{"formula": "KIn2AlO5", "sg": "P-6m2, #187", "xc": "ML-DFT (r2SCAN)", "remark": "without LO-TO splitting", "top optical phonon [cm⁻¹]": 762}